Machine-learning estimates, not calculations

| crystal | theory | remark | result |
|---|---|---|---|
| Fm-3m Ir(100) on Pbcn Mo2C(111) | ML-r²SCAN+rVV10 | - | work of separation per unit area 5.3 J/m^2 |
| Pm-3m Ti3InN(100) on Pnma SrHfO3(010) | ML-r²SCAN+rVV10 | this method failed a lab check: work of separation | work of separation per unit area 3 J/m^2 |
| Ge₃N₄(101̄0) deposited on TiNiSn(110) | ML-r²SCAN+rVV10 | - | work of separation per unit area 3.4 J/m^2 |
| BaPd(010) deposited on Ti₉Se₂(100) | ML-r²SCAN+rVV10 | - | work of separation per unit area 1.8 J/m^2 |
| MnAl(001) deposited on Al(111) | ML-r²SCAN+rVV10 | - | work of separation per unit area 3.3 J/m^2 |
| P63/mmc Er(10-10) on Cmcm Ta3N5(110) | ML-r²SCAN+rVV10 | this method failed a lab check: work of separation | work of separation per unit area 3.5 J/m^2 |
| YIr₂(111) deposited on Ga₄GeO₈(201̄) | ML-r²SCAN+rVV10 | this method failed a lab check: work of separation | work of separation per unit area 1.5 J/m^2 |
| Fm-3m NiSi2(110) on Pnma Sb2S3(101) | ML-r²SCAN+rVV10 | this method failed a lab check: work of separation | work of separation per unit area 0.5 J/m^2 |
| PbS(110) deposited on hexagonal BN(0001) | ML-r²SCAN+rVV10 | - | work of separation per unit area 0.4 J/m^2 |
| Ag(111) deposited on FeAl₃Si₂(001) | ML-r²SCAN+rVV10 | - | work of separation per unit area 2.3 J/m^2 |
| Pm-3m Pd3Sn(111) on R-3c IrF3(0001) | ML-r²SCAN+rVV10 | this method failed a lab check: work of separation | work of separation per unit area 1.7 J/m^2 |
| Ni₂B(211) deposited on CuGaS₂(110) | ML-r²SCAN+rVV10 | this method failed a lab check: work of separation | work of separation per unit area 1.8 J/m^2 |
| AlB₂(0001) deposited on V₃B₄(001) | ML-r²SCAN+rVV10 | - | work of separation per unit area 4.9 J/m^2 |
| Co₂Si(101) deposited on Nb₃B₄(001) | ML-r²SCAN+rVV10 | - | work of separation per unit area 5 J/m^2 |
| CaMg₂As₂(0001) deposited on CaAgAs(101̄0) | ML-r²SCAN+rVV10 | - | work of separation per unit area 1.4 J/m^2 |
| BaWO₄(112) deposited on SrMoO₄(112) | ML-r²SCAN+rVV10 | - | work of separation per unit area 1.3 J/m^2 |
| PrB₆(111) deposited on CeO₂(111) | ML-r²SCAN+rVV10 | this method failed a lab check: work of separation | work of separation per unit area 1.5 J/m^2 |
| KO(111) deposited on BaAgSb(0001) | ML-r²SCAN+rVV10 | - | work of separation per unit area 0.9 J/m^2 |
| Im-3m Nb(100) on Pm-3m HfRu(100) | ML-r²SCAN+rVV10 | - | work of separation per unit area 6.6 J/m^2 |
| Mg₂Sn(111) deposited on Li₂S(110) | ML-r²SCAN+rVV10 | - | work of separation per unit area 0.8 J/m^2 |
| Ti₂N(110) deposited on ScGe(010) | ML-r²SCAN+rVV10 | - | work of separation per unit area 2.5 J/m^2 |
| PdTe(101̄1) deposited on NaCl(100) | ML-r²SCAN+rVV10 | this method failed a lab check: work of separation | work of separation per unit area 0.2 J/m^2 |
| IrSi(011) deposited on LiH(100) | ML-r²SCAN+rVV10 | this method failed a lab check: work of separation | work of separation per unit area 1.1 J/m^2 |
| Cu₃Au(111)/MoSi₂(110) (molybdenum disilicide structure) | ML-r²SCAN+rVV10 | this method has passed no lab check, and failed one on pairs that react | interface separation energy 3.1 J/m^2 |
| WC(112̄0) deposited on TlSbTe₂(0001) | ML-r²SCAN+rVV10 | this method failed a lab check: work of separation | work of separation per unit area 1 J/m^2 |
| TiSi(210) deposited on KCl(100) | ML-r²SCAN+rVV10 | this method failed a lab check: work of separation | work of separation per unit area 0.4 J/m^2 |
| TaSe₃(101̄) deposited on TmIn₃(100) | ML-r²SCAN+rVV10 | - | work of separation per unit area 1.2 J/m^2 |
| Os(0001) on MgTiO3(0001) (ilmenite structure) | ML-r²SCAN+rVV10 | this method failed a lab check: a work of adhesion's change between two substrates | interface separation energy 0.9 J/m^2 |
| Ir(111)/PtSi(011) (MnP structure) | ML-r²SCAN+rVV10 | this method has passed no lab check, and failed one on pairs that react | interface separation energy 3.6 J/m^2 |
| Tl(101̄0) deposited on WSe₂(0001) | ML-r²SCAN+rVV10 | this method failed a lab check: work of separation | work of separation per unit area 0.5 J/m^2 |
| Fm-3m SrS(100) on R-3 MnTiO3(0001) | ML-r²SCAN+rVV10 | - | work of separation per unit area 1 J/m^2 |
| LaPb₃(100) deposited on ThGe(100) | ML-r²SCAN+rVV10 | - | work of separation per unit area 1.4 J/m^2 |